Properties predicted by machine learning for possibly hypothetical materials

* CaGa2P2 (P2/m, No. 10): ML-r2SCAN and HSE06 low-frequency dielectric constant 15.3
* Na2PtF6 (sodium hexafluoroplatinate(IV)) (P-3m1, No. 164): ML-r2SCAN low-frequency dielectric constant 5.77
* Ca2Pd(AsO4)2 (P4/mmm, No. 123): ML-r2SCAN low-frequency dielectric constant 8.7
* Ag3FeF8 (P1, No. 1): ML-r2SCAN low-frequency dielectric constant 9.8
* Pt3Hf4SnS16 (R-3m, No. 166): ML-r2SCAN+rVV10 and PBEsol+U low-frequency dielectric constant 16.5
* C32H28CaO14PbS4 (C2/m, No. 12): ML-r2SCAN low-frequency dielectric constant 5.38
* BaZnTi2O6 (P42mc, No. 105): ML-r2SCANh low-frequency dielectric constant 49.5
* pyrite-type platinic oxide: ML-r2SCAN low-frequency dielectric constant 15.8
* DyYO3 (C2): ML-r2SCAN low-frequency dielectric constant 13.1
* OsOBr2 (Immm): ML-r2SCAN+rVV10 and HSE06 low-frequency dielectric constant 25.6
* C7H6N4Zn (C2/c, No. 15): ML-r2SCAN and r2SCAN+rVV10 low-frequency dielectric constant 3.62
* SmDy2Al3O9 (Pbcm, No. 57): ML-PBEsol+U low-frequency dielectric constant 19.2